# Approximate values from a learned model for real and hypothetical materials

We ran ML-DFT-r2SCAN on V_Te (q = 0) in ordered GeTe0.5S0.5 (R-3m) (Te-rich) and found that its defect formation energy is 1.3 eV.
We ran ML-DFT-r2SCAN on v_O (q = 0) in CaFeV(P2O7)2 (P1) (O-rich) and found that its defect formation energy is 4.0 eV.
We ran ML-DFT-r2SCAN on V_Be (q = 0) in Rb2Be2Si2O7 (Pnn2) (Be-rich) and found that its defect formation energy is 9.2 eV.
We ran ML-DFT-r2SCAN on V_Fe (q = 0) in Fe4Ni5Ge10 (P4/m) (Fe-rich) and found that its defect formation energy is 0.4 eV.
When V_Sr (q = 0) in Sr4HgMn2O6Tc2 (P-4m2) (Sr-rich) is calculated with ML-DFT-r2SCAN, the defect formation energy is 4.0 eV.
When V_Ni (q = 0) in TaNi5Al (P4/mmm) (Ni-rich) is calculated with ML-DFT-r2SCAN, the defect formation energy is 1.8 eV.
When V_Zr (q = 0) in Hf2ZrC3 (Immm) (Zr-rich) is calculated with ML-DFT-r2SCAN, the defect formation energy is 8.7 eV.
We ran ML-DFT-r2SCAN on V_S (q = 0) in CsBaTaS4 (P21/m) (S-rich) and found that its defect formation energy is 4.0 eV.
When V_O (q = 0) in ordered Ca0.5Sr0.5O (I-42m) (O-rich) is calculated with ML-DFT-r2SCAN, the defect formation energy is 6.7 eV.
We ran ML-DFT-r2SCAN on a neutral Y vacancy in Y6Zn23C (Fm-3m) (Y-rich) and found that its defect formation energy is 3.5 eV.
When V_Li (q = 0) in Li3InSe3 (P213) (Li-rich) is calculated with ML-r²SCAN+rVV10, the defect formation energy is 3.2 eV.
We ran ML-DFT-r2SCAN on V_Ag (q = 0) in Mg4Zr2Ag5Pd5Pt4 (P1) (Ag-rich) and found that its defect formation energy is 0.8 eV.
When V_Cu (q = 0) in CoCu2GeAs3 (P21/c) (Cu-rich) is calculated with ML-r²SCAN+rVV10, the defect formation energy is 0.5 eV.
When V_O (q = 0) in Mn2FeWO6 (P1) (O-rich) is calculated with ML-r²SCAN+U, the defect formation energy is 5.1 eV.
When V_Ta (q = 0) in KUO2(TaO3)3 (R-3c) (Ta-rich) is calculated with ML-DFT-r2SCAN, the defect formation energy is 15.3 eV.
We ran ML-DFT-r2SCAN on V_C (q = 0) in Cr2Ir2C (R-3m) (C-rich) and found that its defect formation energy is 1.0 eV.